Machine-learning estimates, not calculations

Crystal & Theory & Remark & Work of separation [J/m²] \\
\hline
Co2FeSi (111) [Fm-3m]/4H SiC (10-10) junction & ML-predicted r²SCAN+rVV10 & this method failed a lab check: work of separation & 4 \\
Pm-3m VTc(110) on Pm-3n Nb3Te(111) & ML-predicted r²SCAN+rVV10 & - & 3.97 \\
Nb3B4 (001) [Immm]/ThRh3 (110) [Pm-3m] junction & ML-predicted r²SCAN+rVV10 & - & 5.21 \\
Pm-3m NdZn(100) on Fm-3m Rb2SnCl6(100) & ML-predicted r²SCAN+rVV10 & this method failed a lab check: work of separation & 0.6 \\
NbRh3 (111) [Pm-3m]/NbIr3 (100) [Pm-3m] junction & ML-predicted r²SCAN+rVV10 & - & 5.48 \\
TmIn3 (100) [Pm-3m]/Mg2Ge (110) [Fm-3m] junction & ML-predicted r²SCAN+rVV10 & this method failed a lab check: work of separation & 1.49 \\
WTe2 (001) [Pmn2_1]/Rb2Te (111) [Fm-3m] junction & ML-predicted r²SCAN+rVV10 & this method failed a lab check: work of separation & 0.24 \\
B6P (10-11) [R-3m]/BaF2 (110) [Fm-3m] junction & ML-predicted r²SCAN+rVV10 & - & 0.49 \\
RbTbS2 (10-14) [R-3m]/AlAs (110) [F-43m] junction & ML-predicted r²SCAN+rVV10 & - & 0.64 \\
HfMo2 (110) [Fd-3m]/Sn (101) [I4_1/amd] junction & ML-predicted r²SCAN+rVV10 & - & 3.42 \\
ScTaO4 (11-1) [P2/c]/CdSe (10-10) [P6_3mc] junction & ML-predicted r²SCAN+rVV10 & - & 0.54 \\
LaRh (010) [Cmcm]/Nb5B6 (010) [Cmmm] junction & ML-predicted r²SCAN+rVV10 & - & 2.76 \\
Si2N2O (010) with a Tl (0001) overlayer & ML-predicted r²SCAN+rVV10 & this method failed its lab check & 0.76 \\
Nd2O3 (0001) [P-3m1]/Sc2S3 (001) [Fddd] junction & ML-predicted r²SCAN+rVV10 & - & 0.92 \\
PtCoO2 (01-12) [R-3m]/LiZnN (110) [F-43m] junction & ML-predicted r²SCAN+rVV10 & this method failed a lab check: work of separation & 1.22 \\
Ti8C5 (01-15) [R-3m]/Ti2GaN (0001) [P6_3/mmc] junction & ML-predicted r²SCAN+rVV10 & - & 3.92 \\